Machine-learning estimates, not calculations

Compound	Symmetry	Case	Functional	Result
CdTe	F-43m	Si_Cd–V_Cd complex in charge state 0, zinc-blende	ML-estimated HSE06	migration barrier 2.06 eV
Y2O3	-	Nb_Y + V_Y complex in the -1 charge state, bixbyite	ML-HSE06	hopping barrier for long-range diffusion 3.35 eV
GeO2	-	interstitial Al atom in charge state +1, rutile	estimated r2SCAN	hopping barrier for long-range diffusion 1.38 eV
wurtzite BeO	-	P in interstitial configuration in charge state +3	ML-estimated r2SCAN	migration barrier 2.22 eV
tetragonal ZrO2	-	interstitial Re in the +3 charge state	ML-predicted r2SCAN	hopping barrier for long-range diffusion 2.06 eV
zinc-blende ZnSe	-	interstitial Co atom, q = +1	surrogate r2SCAN	migration energy 0.44 eV
ZnTe	-	diffusing S interstitials with charge +1, zinc-blende	ML-predicted r2SCAN	migration barrier 0.57 eV
BN	F-43m	vacancy-mediated Nb diffusion, zinc-blende, on B's site, paired with a vacancy of B, charge -1	estimated HSE06	kinetic barrier to long-range diffusion 3.95 eV
Si	Fd-3m	interstitial As atom in charge state +3, diamond-cubic	estimated HSE06	diffusion barrier 1.38 eV
ZnO	P63mc	interstitial Si diffusion, wurtzite, charge +2	ML-estimated r2SCAN	migration barrier 1 eV
AlAs	-	Ge atom at an interstitial site in charge state +2, zinc-blende	ML-estimated HSE06	migration barrier 1.38 eV
TiO2	I41/amd	As migration by the interstitial mechanism, anatase, charge +3	ML-HSE06	migration enthalpy 1.47 eV